Compound; Method; Remark; Result
Hg0.4375Cd0.5625S0.0625Se0.9375/AlSb heterojunction grown on In0.375Al0.4375Ga0.1875Sb(001); ML-HSE06 + SOC; this method failed a lab check; conduction band lineup (AlSb measured from Hg0.4375Cd0.5625S0.0625Se0.9375) 1.53 eV
InxAl1−xSb (x = 0.625)/Hg0.125Cd0.6875Mg0.1875Se heterojunction grown on In0.5625Al0.4375Sb(001); ML-HSE06 + SOC; this method failed a lab check; conduction band lineup (Hg0.125Cd0.6875Mg0.1875Se measured from In0.625Al0.375Sb) -0.73 eV